Estimated by a model fitted to DFT

Compound & Symmetry & System & Functional & Remark & Result \\
\hline
polar orthorhombic HfO2 & Pca21 & one Ti atom in place of a host Hf atom directly beside Cd at a site normally held by Hf & ML-predicted HSE06 & shallow levels aren't counted & depth of the +1/0 level below the CBM 5.54 eV \\
wurtzite GaN & P63mc & extra Cl atom between lattice sites as a nearest neighbour of La substituting for Ga & estimated HSE06 & - & binding energy of the pair in charge state 0 0.49 eV \\
4H-SiC & - & first-neighbour pair formed by Cl at an interstitial site and an extra H atom between lattice sites & ML-HSE06 & - & binding energy (positive if they attract) (Fermi level at the valence band's top) 0.27 eV \\